Estimates for ideal, clean interfaces

According to ML-predicted r2SCAN+rVV10, R-3m Bi(0001) on a P-3m1 Pd$_3$P$_2$S$_8$(0001) substrate (remark: this method failed a lab check: work of separation) has a work of separation (WoS) of 0.2 J m⁻².
According to ML-predicted r2SCAN+rVV10, Pm-3m ZrRu(110) on a R-3c Ni$_3$C(10-14) substrate has a work of separation (WoS) of 4.6 J m⁻².